## bilayer YAgP2Se6
ML-r²SCAN+rVV10 results
remark: this method failed a lab check
ideal work of separation: 0.25 J m⁻²